Within ML-r2SCAN, V₂NiH₆ in Immm, #71 is found to have a resistivity at 300 K of 31.4 μΩ cm. Within ML-PBEsol, Mg₅Ag₅Ga₂ in C2/m, #12 is found to have a resistivity at 300 K of 8.6 μΩ cm. CeCr6S8 in R-3 was studied in ML-PBEsol+SOC, where its resistivity at 300 K equals 218 μΩ cm. Within ML-r2SCAN, ZrPdGe in R-3 is found to have a resistivity at 300 K of 79 μΩ cm.